# Approximate values from a learned model for materials that may not exist (not calculations)

[ML-r2SCAN+rVV10] TiSi₂(010) (Cmcm) on cubic FeNi₃(110), coincidence cell 3: contact potential = 0.31 eV
[ML-r2SCAN] BiAl₃Ti₄Sc (P4/mbm): interband ε2 (1.25 eV) = 29.5
[ML-r2SCAN] Ba2Pt6InP (R-3m): cohesive energy with spin-orbit coupling = 4.84 eV/atom
[ML-r2SCAN] Rh₇Cu₁₄Zn₃₁Zr₂ (R3m): states at Fermi level = 0.353 per eV per atom
[ML-r2SCAN+rVV10] NaYTeMo₂O₁₁ (P1̄): predicted least direct gap slope with log volume = -0.27 eV
[ML-r2SCAN+U shifted to the HSE06 gap] MnTe₂O₅ (P4₂/nbc): refractive index at 589 nm = 2.07
[ML-HSE06] AgDy₃SiS₇ (P6₃): electronic polarisability = 38.2 Å³ per formula unit
[ML-r2SCAN] Cs6BaF8 (Fm-3m): zero point energy = 21.9 meV/atom